# Learned estimates of DFT results

compound; symmetry; case; functional; electron work function [eV]
Ba3Ir3O10(11-21) slab; P-31m, trigonal; -; ML-r2SCAN meta-GGA; 4.51
OsGa(111) slab; Pm-3m, cubic; -; ML-r²SCAN+rVV10; 4.95
Mo2RuB2(100) slab; Pnnm, orthorhombic; -; ML-r2SCAN meta-GGA; 4.50
Co2Be3P(110) slab; P4mm, tetragonal; -; ML-r2SCAN meta-GGA; 4.81
Y8CoCu2(001) slab; Pnna, orthorhombic; -; ML-r2SCAN meta-GGA; 2.97
Ca122(103) slab; I4/mmm, tetragonal; -; ML-r2SCAN meta-GGA; 3.96
Ti3Mn6B4N10(10-11) slab; P3, trigonal; -; ML-r²SCAN+rVV10; 3.93
Ti5VMn4(110) slab; P4/mmm, tetragonal; -; ML-r2SCAN meta-GGA; 4.37
RbPtSn2(001) slab; Cmcm, orthorhombic; -; ML-r2SCAN meta-GGA; 3.45
CaTa2Cu2; I4/mmm; (001) surface; ML-r2SCAN meta-GGA; 2.38
Y6AlSi2(103) slab; Immm, orthorhombic; -; ML-r2SCAN meta-GGA; 3.36
Al4In3Ag2O9(20-1) slab; C2/m, monoclinic; -; ML-r2SCAN meta-GGA; 4.63